formula; symmetry; system; theory; remark; result
Bi8RhAs7S24; P1; -; ML-r²SCAN+rVV10; -; formation energy -0.30 eV/atom
TiRh3 contact on Si(100), with N segregation; -; -; ML-r²SCAN with HSE06 band edges; this method failed a lab check; electron barrier 0.62 eV
AgZn5Al; C2/c; (10-1)-oriented surface; ML-DFT (r2SCAN); -; work function 4.26 eV
V3Ta22Hg5; P4; (112)-oriented surface; an ML model of the study of adsorption in HSE06+D4 (starting from r²SCAN's structures); -; adsorption energy of H2O by HSE06+D4 -1.17 eV
Tm2TiO5; Cmcm; at 300 K; ML-DFT (r2SCAN); -; isotopically pure lattice thermal conductivity 6.8 W/(m K)
CaGaO2Cl; C2/m; -; ML-hybrid DFT (HSE06); -; estimated band gap 5.40 eV
V5Si3 on GaN(0001); -; -; ML-r²SCAN with HSE06 band edges; this method failed a lab check; electron barrier 0.76 eV
ZnB2O4 (zinc metaborate); R-3; (10-14)-oriented surface; ML-r²SCAN+D4; -; ionization energy 7.03 eV
Bi(BF4)3; P63/m; Al on B's site, in the growth that favours it most; ML-r²SCAN with HSE06 band edges; further charges may be stable; formation energy with Fermi level in mid gap 0.42 eV
Sn(100) on top of GaN(11−20); -; -; ML-r²SCAN+rVV10 with HSE06 band edges; -; electron barrier 1.03 eV
Se0.7As0.18Ge0.12 glass; -; -; ML-r²SCAN+rVV10; a learned potential made the glass; density 4.25 g/cm³
Ba(110) on top of corundum-structured Ga2O3(0001); -; -; ML-r²SCAN+rVV10 with HSE06 band edges; -; electron barrier 0.12 eV
VSbO5; P2_12_12_1; -; ML-r²SCAN+rVV10; -; bulk modulus 49.2 GPa
ML PbI2 in contact with Re(0001); -; -; ML-r²SCAN+rVV10; -; unrelaxed work of separation 0.68 J/m²
silicon tantalum oxynitride glass (Si0.58Ta0.42O1.223N0.658); -; -; an ML model of a learned potential; -; density 4.90 g/cm³
BaZnGeS4; P-3m1; -; ML-r²SCAN and r²SCAN+rVV10; -; static dielectric constant 9.8